Values estimated by a neural network for possibly hypothetical materials (not first-principles results):

Hf5Ga3 on a Si(110) substrate was studied in ML-r2SCAN with HSE06 band edges (remark: this method failed a lab check), where its Φ_Bp equals 0.8 eV.
Ti2In5 on Ga2AsP(001) was studied in ML-r2SCAN with HSE06 band edges (remark: this method failed a lab check), where its Φ_Bp equals 0.8 eV.